formula  functional  remark  work of separation (WoS) [J/m^2]
CuAlSe2(101) covered by BaF2(111)  ML-r²SCAN+rVV10  this method failed a lab check  0.67